{"compound": "tetragonal Ce9Th3Sb4N2", "space_group": "P-42m", "method": "ML-DFT (r2SCAN)", "bulk modulus [GPa]": 62}
{"compound": "orthorhombic Ag2SeO4(001)/rhombohedral Sb(0001) interface, fit 2", "method": "ML-r2SCAN+rVV10", "remark": "this method failed a lab check", "work of separation [J/m²]": 0.64}
{"compound": "CoNb2W8", "space_group": "C2/m", "method": "ML-DFT (r2SCAN)", "estimated band gap [eV]": 0.00}
{"compound": "triclinic ordered TbAl1.5In2Ga1.5O9", "space_group": "P1", "system": "temperature: 300", "method": "ML-DFT (r2SCAN)", "mean lattice thermal conductivity with one isotope of each element at 300 K by the Boltzmann equation in r2SCAN [W/(m K)]": 5.0}
{"compound": "trigonal InMoN2", "space_group": "P-31m", "method": "ML-DFT (r2SCAN)", "energy of formation [eV per atom]": -0.23}
{"compound": "tetragonal ScZrAs", "space_group": "P4/nmm", "method": "ML-DFT (r2SCAN)", "bulk modulus [GPa]": 109}
{"compound": "orthorhombic Mg24Ir5Pt35", "space_group": "Cmmm", "system": "(021) face", "method": "ML-RPBE", "adsorption energy of H by RPBE [eV]": -0.67}
{"compound": "TiPdGe/AlN(10-10) metal-semiconductor junction", "method": "ML-DFT (r2SCAN)", "interface energy [J/m²]": 2.00}
{"compound": "orthorhombic Hf2TaN3", "space_group": "Immm", "system": "(130) face", "method": "ML-DFT (r2SCAN)", "surface energy [J/m²]": 1.56}
{"compound": "tetragonal SrMoO4", "space_group": "I41/a", "system": "evaluated at temperature T = 300 K", "method": "ML-DFT (r2SCAN)", "isotopically pure lattice thermal conductivity [W/(m K)]": 3.6}
{"compound": "orthorhombic Be(OH)2", "space_group": "P212121", "method": "ML-hybrid DFT (HSE06)", "electronic permittivity": 2.36}
{"compound": "monoclinic Cu2ZnSiTe2Mg2", "space_group": "C2", "system": "(001) face, from the bulk band edges", "method": "ML-DFT (r2SCAN)", "ionization potential [eV]": 4.77}
{"compound": "monoclinic C9H19O4PSi", "space_group": "P21", "method": "ML-r2SCAN+rVV10", "estimated band gap [eV]": 5.51}
{"compound": "trigonal In2GeTe4", "space_group": "P3", "system": "neutral Vac(Ge), Ge-rich", "method": "ML-r2SCAN+rVV10", "defect formation energy [eV]": 0.75}
{"compound": "orthorhombic MgMnSe2", "space_group": "Pna21", "method": "ML-r2SCAN+rVV10 and HSE06", "electronic permittivity": 4.72}
{"compound": "tetragonal La4Sc16Ge13BiAs", "space_group": "P-4", "method": "ML-DFT (r2SCAN)", "estimated band gap [eV]": 0.00}
{"compound": "Al0.4375Ga0.5625N/In0.1875Al0.625Ga0.1875N, pseudomorphic on AlN(0001)", "method": "ML-HSE06 with spin–orbit coupling", "remark": "this method failed a lab check", "electron barrier from the first layer into the second [eV]": -0.47}
{"compound": "C2ON2", "space_group": "P-31m", "method": "ML-r2SCAN+rVV10", "shear modulus [GPa]": 6.2}
{"compound": "PdZn on GaSb(001)", "method": "ML-r2SCAN with HSE06 band edges", "remark": "this method failed a lab check", "electron barrier [eV]": 0.32}
{"compound": "B1 MgO(100)/orthorhombic BeSiN2(100) interface", "method": "ML-r2SCAN+rVV10", "remark": "this method failed a lab check", "work of separation [J/m²]": 1.59}
{"compound": "tetragonal Rb3Li2GaCr4O16", "space_group": "I-42d", "method": "ML-r2SCAN+U", "shear modulus [GPa]": 13.0}
{"compound": "CdInAlS4", "space_group": "I-4", "method": "ML-r2SCAN+rVV10", "hole mass [m_e]": 1.64}
{"compound": "In0.4375Al0.25Ga0.3125As0.375P0.625/Zn0.375Cd0.625S, pseudomorphic on GaAs(001)", "method": "ML-HSE06 with spin–orbit coupling", "remark": "this method failed a lab check", "electron barrier from the first layer into the second [eV]": -0.53}
{"compound": "amorphous As18S49Se33", "method": "an ML model of a learned potential", "density [g/cm³]": 3.14}